Machine-learning estimates, not calculations

- monoclinic HfO2 in P21/c, chromium at an interstitial site adjacent to a hafnium vacancy: surrogate HSE06 binding energy (positive if they attract) (v_Hf(-4) + Cr_i(0) → v_Hf–Cr_i(-4)) 1.79 eV
- diamond cubic Si, substitutional hydrogen impurity adjacent to a substitutional bismuth impurity: ML-HSE06 binding energy (positive if they attract) (between neutral defects) 2.19 eV
- 3C-SiC, phosphorus substitutional on silicon adjacent to a silver substitutional on silicon: ML-HSE06 binding energy (positive if they attract) (Ag_Si(-3) + P_Si(+1) → Ag_Si–P_Si(-2)) 1.35 eV
- corundum (Al2O3), nickel at an interstitial site adjacent to an yttrium substitutional on aluminum: estimated HSE06 binding energy (positive if they attract) (Y_Al(0) + Ni_i(+2) → Y_Al–Ni_i(+2)) 0.29 eV
- hexagonal GaN, tantalum substitutional on gallium adjacent to a germanium substitutional on gallium: ML-HSE06 binding energy (positive if they attract) (Ge_Ga(+1) + Ta_Ga(+1) → Ge_Ga–Ta_Ga(+2)) -0.38 eV
- beta-Ga2O3 in C2/m, Mo on Ga's site next to interstitial H: ML-predicted HSE06 binding energy (positive if they attract) (Fermi level at the conduction band's bottom) 0.1 eV
- baddeleyite (ZrO2), iron substitutional on zirconium adjacent to an aluminum substitutional on zirconium: ML-HSE06 binding energy (positive if they attract) (Al_Zr(-1) + Fe_Zr(+1) → Al_Zr–Fe_Zr(0)) 0.57 eV
- diamond-cubic Ge in Fd-3m, In on Ge's site next to Te on Ge's site: ML-HSE06 binding energy (positive if they attract) (In_Ge(-1) + Te_Ge(+2) → In_Ge–Te_Ge(+1)) 0.89 eV